Predictions of a model fitted to DFT for real and hypothetical materials:

We ran ML-r²SCAN+rVV10 on HgCaSb (space group P4/nmm) and found that its plasma frequency is 3.31 eV.
We ran ML-r2SCAN on Al₃RuTh₂ (space group #194) and found that its plasma frequency is 3.02 eV.
When Pt₁₁MoCu₁₂Ga₃ (space group #26) is calculated with ML-r2SCAN, the plasma frequency is 3.51 eV.
We ran ML-r2SCAN on MgGe₉N₂ (space group #215) and found that its plasma frequency is 1.13 eV.